According to ML-r2SCAN and HSE06, lead pyroarsenate (space group C2) has a magnitude of d_h of 9.99 pC/N.
At the ML-r2SCAN+rVV10 and PBEsol+U level, the silver manganese scandium telluride AgMnScTe3 (space group Cm) shows a magnitude of d_h of 1.47 pC/N.
At the ML-r2SCAN level, C24H8 (space group Cmc21) shows a magnitude of d_h of 1.59 pC/N.
According to ML-r2SCAN, magnesium silicon arsenide (space group I-42d) has a magnitude of d_h of 0.00 pC/N.
According to ML-PBEsol+U, the bismuth vanadium oxide Bi5V2O12 (space group C2) has a magnitude of d_h of 24.07 pC/N.
At the ML-r2SCAN level, the magnesium yttrium gallium fluoride MgYGaF6 (space group P312) shows a magnitude of d_h of 0.00 pC/N.
According to ML-r2SCAN, the yttrium copper tin sulfide Y3CuSnS7 (space group P63) has a magnitude of d_h of 6.51 pC/N.
At the ML-r2SCAN+U and HSE06 level, the strontium cerium chromium oxide SrCeCrO4 (space group I4mm) shows a magnitude of d_h of 0.93 pC/N.